Surrogate-model predictions for possibly hypothetical materials (not first-principles results):

Sr$_{22}$Ca$_7$Al$_7$CuSn (Pm$\bar{3}$m, no. 221) was studied in ML-r2SCAN, where its reflectance (550 nm) equals 55.1 %. Within ML-r2SCAN, Fe2Sn7Pd14W (Fmm2) is found to have a reflectance (550 nm) of 57.9 %. HfMgNbCo3 (R3m) was studied in ML-r2SCAN, where its reflectance (550 nm) equals 55.3 %. Ca$_3$Mg$_2$La$_3$In (Amm2, no. 38) was studied in ML-r2SCAN, where its reflectance (550 nm) equals 62.8 %. Within ML-r2SCAN, Sr$_4$Cu$_3$Sn$_9$Pt$_2$ (Imm2, no. 44) is found to have a reflectance (550 nm) of 55.0 %. Within ML-r2SCAN+rVV10, CuPtS$_2$ (P4$_2$/m, no. 84) is found to have a reflectance (550 nm) of 37.0 %. YPd$_5$Cu (P4/mmm, no. 123) was studied in ML-r2SCAN, where its reflectance (550 nm) equals 48.2 %. Nb4AlMo5 (P4/mmm) was studied in ML-r2SCAN, where its reflectance (550 nm) equals 57.0 %. Within ML-r2SCAN, TiAl$_{14}$In$_6$Ag$_6$Au (P4/mmm, no. 123) is found to have a reflectance (550 nm) of 73.3 %. Ir$_2$ScSi (Cmcm, no. 63) was studied in ML-r2SCAN, where its reflectance (550 nm) equals 46.6 %. BaBe4Cd4Au4 (Cmmm) was studied in ML-r2SCAN, where its reflectance (550 nm) equals 65.0 %. YbGa13 (Fm-3c) was studied in ML-r2SCAN, where its reflectance (550 nm) equals 76.0 %. Within ML-r2SCAN, GaCs$_2$Al (I$\bar{4}$m2, no. 119) is found to have a reflectance (550 nm) of 42.9 %. Within ML-r2SCAN, Ca2Y2Mo3 (R-3m) is found to have a reflectance (550 nm) of 53.5 %. Within ML-r2SCAN, La$_2$Rh$_2$Ga (P4/mbm, no. 127) is found to have a reflectance (550 nm) of 56.1 %. Within ML-r2SCAN, Hf$_4$CoP (P3m1, no. 156) is found to have a reflectance (550 nm) of 49.2 %. Pd$_5$AsSe$_2$ (I4/mmm, no. 139) was studied in ML-r2SCAN+rVV10, where its reflectance (550 nm) equals 58.9 %. Within ML-r2SCAN, V3Ru4Si (R-3m) is found to have a reflectance (550 nm) of 61.4 %. SrCdPtHg$_2$ (I$\bar{4}$m2, no. 119) was studied in ML-r2SCAN, where its reflectance (550 nm) equals 51.9 %. Li$_3$Co$_4$O$_{12}$ (Im$\bar{3}$, no. 204) was studied in ML-r2SCAN+U, where its reflectance (550 nm) equals 33.6 %. YTa7TiNb7 (Cmm2) was studied in ML-r2SCAN, where its reflectance (550 nm) equals 48.1 %. Within ML-r2SCAN, MnAlN (P4/mmm, no. 123) is found to have a reflectance (550 nm) of 46.3 %. Within ML-r2SCAN, Mg$_3$Zn$_9$Ge$_2$ (Immm, no. 71) is found to have a reflectance (550 nm) of 76.3 %. Within ML-r2SCAN, Sc$_2$PdAl (Fm$\bar{3}$m, no. 225) is found to have a reflectance (550 nm) of 38.1 %.